Properties predicted by machine learning for known or invented materials (not simulated directly)

ML-r2SCAN+rVV10 with HSE06 band edges run on InGa3As4 (P-43m), Mg on Ga's site, in the growth that favours it most (remark: further charges may be stable) finished: charge-state +1 formation energy (EF at the VB maximum) = 1.77 eV
ML-r2SCAN+rVV10 with HSE06 band edges run on ordered Hg0.25Cd0.75Te (I-42m), substitutional Tl impurity at the Te site, in the growth that favours it most (remark: further charges may be stable) finished: charge-state +1 formation energy (EF at the VB maximum) = 1.16 eV
ML-r2SCAN with HSE06 band edges run on Sr3Ti2O7 (I4/mmm), Zr on Ti's site, in the growth that favours it most (remark: further charges may be stable) finished: charge-state +1 formation energy (EF at the VB maximum) = -0.29 eV
ML-r2SCAN with HSE06 band edges run on Na3Sn2ClF6 (R-3c), Sb on Sn's site, in the growth that favours it most (remark: further charges may be stable) finished: charge-state +1 formation energy (EF at the VB maximum) = -1.28 eV
ML-r2SCAN with HSE06 band edges run on Hf3SiO8 (I-42m), substitutional As impurity at the Si site, in the growth that favours it most (remark: further charges may be stable) finished: charge-state +1 formation energy (EF at the VB maximum) = -2.48 eV
ML-r2SCAN with HSE06 band edges run on BaSc2(SeO3)4 (P-1), substitutional La impurity at the Ba site, in the growth that favours it most (remark: further charges may be stable) finished: charge-state +1 formation energy (EF at the VB maximum) = -1.56 eV
ML-r2SCAN with HSE06 band edges run on MgHgSi2P4 (I-4), substitutional Al impurity at the Mg site, in the growth that favours it most (remark: further charges may be stable) finished: charge-state +1 formation energy (EF at the VB maximum) = -0.89 eV
ML-r2SCAN+rVV10 with HSE06 band edges run on KCu2NbSe4 (Ama2), interstitial H, in the growth that favours it most (remark: further charges may be stable) finished: charge-state +1 formation energy (EF at the VB maximum) = 0.78 eV
ML-r2SCAN+rVV10 with HSE06 band edges run on CuGaTeSe (Cc), substitutional P impurity at the Se site, in the growth that favours it most (remark: further charges may be stable) finished: charge-state +1 formation energy (EF at the VB maximum) = 1.84 eV
ML-r2SCAN with HSE06 band edges run on diarsenic pentoxide (As2O5) (C2/m), O interstitial, in the growth that favours it most (remark: further charges may be stable) finished: charge-state +1 formation energy (EF at the VB maximum) = 1.63 eV
ML-r2SCAN with HSE06 band edges run on Na2PtSe2 (Cmc21), substitutional Ca impurity at the Na site, in the growth that favours it most (remark: further charges may be stable) finished: charge-state +1 formation energy (EF at the VB maximum) = -0.21 eV
ML-r2SCAN with HSE06 band edges run on RbSrSiO3(OH) (P21), Sr on the Rb site, in the growth that favours it most (remark: further charges may be stable) finished: charge-state +1 formation energy (EF at the VB maximum) = -2.27 eV
ML-r2SCAN+rVV10 with HSE06 band edges run on silicon phosphide (SiP) (Cmc21), interstitial H, in the growth that favours it most (remark: further charges may be stable) finished: charge-state +1 formation energy (EF at the VB maximum) = 0.62 eV
ML-r2SCAN with HSE06 band edges run on K2MgSi (P-43m), Mg on the K site, in the growth that favours it most (remark: further charges may be stable) finished: charge-state +1 formation energy (EF at the VB maximum) = 0.29 eV
ML-r2SCAN with HSE06 band edges run on CaCu2GeS4 (P3221), N on S's site, in the growth that favours it most (remark: further charges may be stable) finished: charge-state +1 formation energy (EF at the VB maximum) = 3.30 eV
ML-r2SCAN+rVV10 with HSE06 band edges run on Ba2GeSe4 (P21/m), Ge on the Se site, in the growth that favours it most (remark: further charges may be stable) finished: charge-state +1 formation energy (EF at the VB maximum) = 1.41 eV